These notes report only estimates from a machine-learned model of what the named methods would give, not calculations or measurements. Some random noise has been added.

At the ML-r2SCAN level, the segregation energy (minimum dopant energy over interface sites minus its energy within the semiconductor) for substitutional Ge placed at the Ca-on-Si(001) interface (remark: an idealized interface) is -0.40 eV.
ML-r2SCAN puts the interfacial segregation energy for the Na/SiGe(110) interface with the Cu_i defect (remark: an idealized interface) at -1.0 eV.
The segregation energy obtained with ML-r2SCAN for one vanadium atom in an interstitial position at the interface between HfGa3 and Si(110) (remark: an idealized interface) is -1.6 eV.
Entry for the ScGe/SiGe(001) heterointerface hosting an interstitial Au atom (remark: an idealized interface): ML-r2SCAN segregation energy (minimum dopant energy over interface sites minus its energy within the semiconductor) = about -1.5 eV.
Evaluating the dopant segregation energy (positive if the dopant prefers the semiconductor interior to every interface site) for a single W interstitial at an interface site in the Yb/SiGe(001) stack (remark: an idealized interface) with ML-r2SCAN gives -2.3 eV.
Note on an interface between LaSi2 and SiGe(110) containing the Al interstitial (remark: an idealized interface): best-site segregation energy with ML-r2SCAN is -3.29 eV.
For Sc at an interstitial site in the interfacial region of VIr (relaxed from COD 2310206)/Si(111) (remark: an idealized interface), the ML-r2SCAN bulk-to-interface transfer energy (dopant energy at the best interface site minus that in the semiconductor) is about -3.29 eV.
Going by ML-r2SCAN, the segregation energy for one Nb atom in an interstitial position at the plane of contact between amorphous Zr0.7La0.3O1.85 and Si(001) (remark: an idealized interface; a learned potential made the glass) should be -0.1 eV.
The value we adopt for the ML-r2SCAN segregation energy (energy change on moving the dopant from inside the semiconductor to its most stable interface site) of interstitial vanadium at an interface site in the Ti3Pt5 (relaxed from COD 1522192)/Si(111) stack (remark: an idealized interface) is about -2.2 eV.
For the Au_i defect at the interface between TiNi2Ga and Si(001) (remark: an idealized interface), the interfacial dopant segregation energy at the ML-r2SCAN level of theory is about -1.4 eV.
Within the ML-r2SCAN approximation, the interface segregation energy for an extra Zr atom between lattice sites at the interface of Rh (fcc) on Si(111) (remark: an idealized interface) takes the value -3.2 eV.
